Estimates, from a fitted model

Each compound, then its ML-estimated indentation hardness [HV]
O₃Ce₀.₅₉Hf₀.₄₁ 716
Nb4 Se9 W3 420
Cr1 Ge2 500
Ce5 Sn8 Sr3 250
Hg1 V2 290
Bi₀.₆Sb₁.₄O₃ 290
La10Se19 220
LaHo2TaO7 900
Al4 Ge2 Rh1 Tb1 509
Ta₀.₇₆W₀.₂₄C 1600
O7 Pb2 Sm2 900
ZrNbTiV 350
Au3 Ir1 170
Ag1.99Cu0.01Cd0.8Fe0.2GeS4 200
P2S3 54
Ga1 Rh1 Si1 788
Ti₀.₇Nb₀.₃C 3300
Hg1 Sc4 Se7 270
Mg₂.₉₉Y₀.₀₁Sb₀.₆Bi₁.₄ (P3̄m1, trigonal) 61
Mo3 Y1 549
La3 Pb4 Rh2 (C2/m, monoclinic) 290
Fe4 Li1 O4 537
C1 Ge1 Mn2 350
Fe₂.₀₁As₀.₀₀₀₃Mn₀.₀₂₉₇Mo₂.₉₈O₈ (P6₃mc, hexagonal) 628